crystal, symmetry, system, theory, remark, trap level E_t − E_v (+1/0) [eV]
tetragonal KNaLaNbO5, #129, copper at the lanthanum position, ML-hybrid DFT (HSE06), further charges may be stable, 0.49